# Approximate values from a learned model for materials that may not exist (not calculations)

Crystal  Symmetry  System  Theory  Remark  Result
stannite-type CdCu$_{2}$GeTe$_{4}$  -  substitutional Sb on the Ge site, Δμ at the growth limit of lowest defect ΔH$_{f}$  ML-r2SCAN+rVV10 with HSE06 band edges  further charges may be stable  formation energy with the Fermi level at midgap 0.93 eV
In$_{2}$ZnAg$_{2}$S$_{5}$  Cm, No. 8  substitutional Ni on the In site  an ML model of the study of a defect (r2SCAN, against HSE06's band edges)  further charges may be stable  ΔH$_{f}$ of the defect at E$_{F}$ = E$_{VBM}$ + E$_{g}$/2 in its most favorable growth limit 0.53 eV
Ca4Se3S  R3m  Ca vacancy, in the growth that favours it most  ML-r2SCAN+rVV10 with HSE06 band edges  further charges may be stable  formation energy with the Fermi level at midgap 1.98 eV
MgTe  P63mc  Te vacancy, in the growth that favours it most  ML-r2SCAN+rVV10 with HSE06 band edges  further charges may be stable  formation energy with the Fermi level at midgap 1.95 eV
AlBeLa$_{3}$S$_{7}$  P6$_{3}$, No. 173  substitutional Ca on the La site, Δμ at the growth limit of lowest defect ΔH$_{f}$  ML-r2SCAN with HSE06 band edges  further charges may be stable  formation energy with the Fermi level at midgap 0.10 eV
SnBe$_{2}$SiAs$_{4}$  I$\bar{4}$, No. 82  substitutional Cl on the Be site, Δμ at the growth limit of lowest defect ΔH$_{f}$  ML-r2SCAN with HSE06 band edges  further charges may be stable  formation energy with the Fermi level at midgap 2.96 eV
ZnGa$_{2}$S$_{4}$ (zinc thiogallate)  I$\bar{4}$, No. 82  vacant S site, Δμ at the growth limit of lowest defect ΔH$_{f}$  ML-r2SCAN with HSE06 band edges  further charges may be stable  formation energy with the Fermi level at midgap 1.78 eV
ordered Ga$_{0.5}$In$_{0.5}$P  P$\bar{4}$m2, No. 115  substitutional Mg on the In site, Δμ at the growth limit of lowest defect ΔH$_{f}$  ML-r2SCAN with HSE06 band edges  further charges may be stable  formation energy with the Fermi level at midgap 0.23 eV